# Approximate values from a learned model for materials that may not exist (not simulated directly)

According to ML-r²SCAN with HSE06's shift, melt-quenched amorphous Sb0.21Te0.14Se0.38S0.27 (remark: a learned potential made the glass; this method failed a lab check) has an estimated Tauc gap of 1.1 eV.